Machine-learning estimates, not calculations

crystal & theory & remark & result \\
\hline
film of Pm$\bar{3}$m HoTl(111) on Pm$\bar{3}$m TbHg(100) & ML-estimated r²SCAN+rVV10 & - & separation work 2.6 J/m2 \\
TaN-terminated Ta$_2$N(10$\bar{1}$1)/Ru(0001) interface & ML-estimated r²SCAN+rVV10 & this method has passed no lab check, and failed one on pairs that react & ideal work of separation (W$_{sep}$) 3.7 J/m2 \\
film of P$\bar{6}$2m TaN(10$\bar{1}$1) on F$\bar{4}$3m BeSe(100) & ML-estimated r²SCAN+rVV10 & this method failed a lab check: work of separation & separation work 1.7 J/m2 \\
film of I4/mcm TiSb$_2$(110) on Pm$\bar{3}$m FeCo(110) & ML-estimated r²SCAN+rVV10 & - & separation work 3.1 J/m2 \\
Ta$_3$N$_5$(110)/Pb(001) interface & ML-estimated r²SCAN+rVV10 & this method failed its lab check & ideal work of separation (W$_{sep}$) 0.6 J/m2 \\
film of Pm$\bar{3}$m TbZn(110) on Pm$\bar{3}$m ZrRh$_3$(110) & ML-estimated r²SCAN+rVV10 & - & separation work 4 J/m2 \\
film of I4/mmm TiAl$_3$(112) on R$\bar{3}$m SnSb$_2$Te$_4$(0001) & ML-estimated r²SCAN+rVV10 & this method failed a lab check: work of separation & separation work 1 J/m2 \\
film of C2/m Nb$_6$C$_5$(11$\bar{1}$) on R$\bar{3}$m Ti$_8$C$_5$(01$\bar{1}$5) & ML-estimated r²SCAN+rVV10 & - & separation work 4.3 J/m2 \\
film of P4$_2$/mnm TaO$_2$(110) on Im$\bar{3}$m Na(100) & ML-estimated r²SCAN+rVV10 & - & separation work 0.9 J/m2 \\
Pb(001) on MgO(110) (rock salt structure) & ML-estimated r²SCAN+rVV10 & this method failed a lab check: a work of adhesion's change between two substrates & ideal work of separation (W$_{sep}$) 0.8 J/m2 \\
film of P6$_3$mc Ru$_7$B$_3$(10$\bar{1}$0) on Fd$\bar{3}$m ScNi$_2$(100) & ML-estimated r²SCAN+rVV10 & - & separation work 4.5 J/m2 \\
film of P6$_3$/mcm Zr$_5$Si$_3$(10$\bar{1}$0) on Pnma Co$_2$Si(100) & ML-estimated r²SCAN+rVV10 & - & separation work 5.1 J/m2 \\
film of Pm$\bar{3}$m ScPt(110) on I4/mmm NbGa$_3$(001) & ML-estimated r²SCAN+rVV10 & - & separation work 2.6 J/m2 \\
P6/mmm TiB2(10-11) on Pbcn FeAl3Si2(110) & ML-estimated r²SCAN+rVV10 & - & separation work 3.2 J/m2 \\
Ti$_2$N(101)/Sr(111) interface & ML-estimated r²SCAN+rVV10 & this method has passed no lab check, and failed one on pairs that react & ideal work of separation (W$_{sep}$) 1.5 J/m2 \\
HfSi$_2$(101)/Cu$_3$Au(111) interface & ML-estimated r²SCAN+rVV10 & this method has passed no lab check, and failed one on pairs that react & ideal work of separation (W$_{sep}$) 2.7 J/m2 \\
P6/mmm NbAu2(11-20) on Fd-3m HfMo2(100) & ML-estimated r²SCAN+rVV10 & - & separation work 4.5 J/m2 \\
film of P$\bar{3}$m1 Sc$_2$C(0001) on P4/mmm Sr$_2$Nb$_5$O$_9$(001) & ML-estimated r²SCAN+rVV10 & - & separation work 2.4 J/m2 \\
Nb$_2$C(01$\bar{1}$2)/La(001) interface & ML-estimated r²SCAN+rVV10 & this method has passed no lab check, and failed one on pairs that react & ideal work of separation (W$_{sep}$) 2.7 J/m2 \\
film of Pnma Sr$_3$SiO(100) on Ama2 Sr$_2$SnS$_4$(100) & ML-estimated r²SCAN+rVV10 & - & separation work 1.4 J/m2 \\
film of I4/mcm CuAl$_2$(211) on Fm$\bar{3}$m PbS(100) & ML-estimated r²SCAN+rVV10 & this method failed a lab check: work of separation & separation work 1 J/m2 \\
film of P6$_3$/mmc Ti$_2$AlC(0001) on Im$\bar{3}$m Nb(111) & ML-estimated r²SCAN+rVV10 & - & separation work 3.9 J/m2 \\
film of Pnma NiGe(001) on P4$_1$2$_1$2 TeO$_2$(110) & ML-estimated r²SCAN+rVV10 & this method failed a lab check: work of separation & separation work 0.9 J/m2 \\
film of P2$_1$3 RuSi(110) on Pm$\bar{3}$m TlBr(110) & ML-estimated r²SCAN+rVV10 & - & separation work 0.8 J/m2 \\